ML-r2SCAN+rVV10 with HSE06 band edges predicts that an Al (001)/rock salt-structured ScN (001) stack has a Schottky barrier Φn of -0.41 eV.

ML-r2SCAN+rVV10 with HSE06 band edges predicts that an Ag (111)/spinel-structured ZnGa2O4 (001) stack has a Schottky barrier Φn of 1.19 eV.

ML-r2SCAN+rVV10 with HSE06 band edges predicts that a Sr (001)/Ga2O3 (100) (β-gallia type) stack has a Schottky barrier Φn of -0.28 eV.

ML-r2SCAN+rVV10 with HSE06 band edges predicts that an Au (001)/wolframite-structured MgWO4 (010) stack has a Schottky barrier Φn of 1.54 eV.

ML-r2SCAN+rVV10 with HSE06 band edges predicts that a CuZn (110)/sinoite-structured Si2N2O (110) stack has a Schottky barrier Φn of 4.17 eV.

ML-r2SCAN+rVV10 with HSE06 band edges predicts that an Al (111)/Sn-terminated orthorhombic perovskite-structured CaSnO3 (010) stack has a Schottky barrier Φn of 0.64 eV.

ML-r2SCAN+rVV10 with HSE06 band edges gives a CuZn (110)/X1 oxyorthosilicate-structured La2SiO5 (−101) stack a Schottky barrier Φn of 2.81 eV.

ML-r2SCAN+rVV10 with HSE06 band edges gives an Os (0001)/rock salt-structured ScN (001) stack a Schottky barrier Φn of -0.05 eV.

ML-r2SCAN+rVV10 with HSE06 band edges gives an Ag (111)/rock salt-structured NaCl (110) stack a Schottky barrier Φn of 2.84 eV.

ML-r2SCAN+rVV10 with HSE06 band edges predicts that a Ce (001)/orthorhombic perovskite-structured SrHfO3 (001) stack has a Schottky barrier Φn of 0.97 eV.

ML-r2SCAN+rVV10 with HSE06 band edges gives Cu(001) on TiO2(101) (rutile structure) a Schottky barrier Φn of 0.42 eV.

ML-r2SCAN+rVV10 with HSE06 band edges gives a Pd (001)/GeO2 (0001) (quartz type) stack a Schottky barrier Φn of 0.57 eV.

ML-r2SCAN+rVV10 with HSE06 band edges gives Y(0001) on SrO-ended SrTiO3(001) (cubic perovskite structure) a Schottky barrier Φn of 0.04 eV.

ML-r2SCAN+rVV10 with HSE06 band edges predicts that Pt3Sn(111) on BeAl2O4(100) (olivine structure) has a Schottky barrier Φn of 5.57 eV.

ML-r2SCAN+rVV10 with HSE06 band edges gives a Pd (111)/Ca-terminated orthorhombic perovskite-structured CaTiO3 (010) stack a Schottky barrier Φn of 1.73 eV.

ML-r2SCAN+rVV10 with HSE06 band edges gives a CuZn (110)/litharge-structured PbO (001) stack a Schottky barrier Φn of 1.03 eV.